Rough figures, taken from calculations and perturbed at random.

Evaluating the conduction band discontinuity ΔEc (positive if higher in GaAs0.9375Sb0.0625) for the AlGaAs (Al fraction 0.5625)/GaAsSb (Sb fraction 0.0625) interface, (001) orientation, at the in-plane lattice constant of GaAs0.9375Sb0.0625 with approximate HSE06 + SOC gives about -0.33 eV.
Result for the Al0.0625Ga0.9375As0.5625P0.4375/InGaP (In fraction 0.25) interface, (001) orientation, at the in-plane lattice constant of GaAs, approximate HSE06 + SOC level, conduction band discontinuity ΔEc (positive if higher in In0.25Ga0.75P): about -0.1 eV.
Property: conduction band discontinuity ΔEc (positive if higher in In0.9375Al0.0625As0.625P0.375); system: the InAs/In0.9375Al0.0625As0.625P0.375 interface, (001) orientation, at the in-plane lattice constant of GaSb; approximate HSE06 + SOC value: 0.2 eV.
The approximate HSE06 + SOC number for the conduction band discontinuity ΔEc (positive if higher in In0.25Ga0.75P) of the InAlAs (In fraction 0.25)/InGaP (In fraction 0.25) interface, (001) orientation, at the in-plane lattice constant of GaAs is about 0.23 eV.
With exchange and correlation described by approximate HSE06 + SOC, the conduction band discontinuity ΔEc (positive if higher in Hg0.25Mg0.75S0.3125Se0.6875) for the HgMgSe (Hg fraction 0.375)/Hg0.25Mg0.75S0.3125Se0.6875 interface, (001) orientation, at the in-plane lattice constant of InP is about 0.49 eV.
